ML-r2SCAN meta-GGA predicts that Cu4MgNiO16V4 (space group C2/c) has a me* of 13.4 m_0.
ML-r²SCAN+rVV10 with HSE06 band edges gives monolayer SnS on HfN(100) (remark: this method failed a lab check) a Schottky barrier height for electrons of 0.52 eV.
ML-r2SCAN meta-GGA gives Ir5Mg8Pd14Pt21Rh12 (space group Ima2) an E_f of -0.27 eV/atom.
ML-r2SCAN meta-GGA predicts that Ba5Bi2O2 (space group Pnma) has an effective mass of holes of 0.67 m_0.
ML-r²SCAN+rVV10 gives ThNiAu (space group P-62m) a bulk modulus of 131 GPa.
ML-r²SCAN+rVV10 gives a stack of two MgIn2Te4 monolayers (remark: this method failed a lab check) a work of adhesion of 0.241 J/m².
ML-r2SCAN meta-GGA predicts that Ag2IrSc3 (space group Cmmm) has a shear modulus G of 38.4 GPa.
ML-r2SCAN meta-GGA gives CaClO4Re (space group P3) a me* of 6.7 m_0.
ML-r²SCAN+rVV10 predicts that a stack of two NbNiTe3 monolayers (remark: this method failed a lab check) has a work of adhesion of 0.359 J/m².
ML-r2SCAN meta-GGA gives CaO3Te (space group P2_1/c) (calculated at 300 K) an isotopically pure κph of 2.20 W/(m·K).
ML-r²SCAN+rVV10 gives PS4Sc (space group P-1) an effective mass of holes of 1.81 m_0.
ML-r²SCAN+U gives CrF6LiMg (space group P-31c) an E_f of -3.37 eV/atom.